Neural-network predictions for materials that may not exist

hexagonal sodium diselenide (P-62m)
functional: ML-r2SCAN+rVV10 and r2SCAN
electron polaron effective mass: 0.48 m₀

orthorhombic CaAgPO4 (Cmcm)
functional: ML-r2SCAN
electron polaron effective mass: 0.80 m₀

triclinic Cd4HgTe7S (P-1)
functional: ML-r2SCAN+rVV10 and r2SCAN
electron polaron effective mass: 0.265 m₀

orthorhombic Na(NH3)NH2 (Pnma)
functional: ML-r2SCAN
electron polaron effective mass: 0.89 m₀

RaSrTa2O7 (Immm)
functional: ML-r2SCAN
electron polaron effective mass: 1.32 m₀

orthorhombic LuZrO2N (Pnma)
functional: ML-r2SCAN
electron polaron effective mass: 0.99 m₀

tetragonal GaTiTaO6 (P4_2nm)
functional: ML-r2SCAN
electron polaron effective mass: 2.69 m₀

monoclinic ZrTa2O7 (P2_1/c)
functional: ML-r2SCAN
electron polaron effective mass: 2.12 m₀

triclinic potassium metagermanate (P-1)
functional: ML-r2SCAN
electron polaron effective mass: 0.92 m₀

CaSi2Se5 (Pbam)
functional: ML-r2SCAN+rVV10 and r2SCAN
electron polaron effective mass: 0.87 m₀

tetragonal MnZnSi2As4 (I-4)
functional: ML-r2SCAN
electron polaron effective mass: 0.46 m₀

cubic cesium hydride (Fm-3m)
functional: ML-r2SCAN
electron polaron effective mass: 0.62 m₀

monoclinic BaLaAlO4 (C2)
functional: ML-r2SCAN
electron polaron effective mass: 2.66 m₀

triclinic PS2 (P-1)
functional: ML-r2SCAN+rVV10 and r2SCAN
electron polaron effective mass: 0.96 m₀

monoclinic Sr12TeSe9S2 (Cc)
functional: ML-r2SCAN+rVV10 and r2SCAN
electron polaron effective mass: 0.64 m₀

orthorhombic DyAlTiO5 (Pbam)
functional: ML-r2SCAN
electron polaron effective mass: 3.56 m₀

rhombohedral BeSiO3 (R-3c)
functional: ML-r2SCAN
electron polaron effective mass: 0.70 m₀

orthorhombic ordered BaMo0.5W0.5O4 (Pmmn)
functional: ML-r2SCAN
electron polaron effective mass: 9.0 m₀

triclinic silver orthosilicate (P-1)
functional: ML-r2SCAN
electron polaron effective mass: 0.94 m₀

cubic thallium tantalum selenide (I-43m)
functional: ML-r2SCAN+rVV10 and r2SCAN
electron polaron effective mass: 1.45 m₀

orthorhombic La5Y3O12 (I2_12_12_1)
functional: ML-r2SCAN
electron polaron effective mass: 0.98 m₀

orthorhombic yttrium molybdate (Pbcn)
functional: ML-r2SCAN
electron polaron effective mass: 6.2 m₀

cubic ordered In0.875Ga0.125As (F-43m)
functional: ML-r2SCAN+rVV10 and r2SCAN
electron polaron effective mass: 0.0380 m₀

monoclinic Pd3Pb2S6O27 (P2_1)
functional: ML-r2SCAN
electron polaron effective mass: 10.5 m₀

LiSr4Mo3O12 (Im-3m)
functional: ML-r2SCAN+U
electron polaron effective mass: 2.04 m₀

monoclinic Tm2Tl3CrAsS7 (P2_1/m)
functional: ML-r2SCAN
electron polaron effective mass: 0.89 m₀

B1 sodium hydride
functional: ML-r2SCAN+rVV10 and r2SCAN
electron polaron effective mass: 0.68 m₀

orthorhombic ordered Cd0.5Mg0.5O (Pna2_1)
functional: ML-r2SCAN
electron polaron effective mass: 0.313 m₀

Ca2AsVO7 (Cm)
functional: ML-r2SCAN
electron polaron effective mass: 14.0 m₀

Zn(NH2)F (I4mm)
functional: ML-r2SCAN+rVV10 and r2SCAN
electron polaron effective mass: 0.78 m₀

SeS2 (Ima2)
functional: ML-r2SCAN
electron polaron effective mass: 0.91 m₀

Rb2ZnBr4 (Pnma)
functional: ML-r2SCAN+rVV10 and r2SCAN
electron polaron effective mass: 0.84 m₀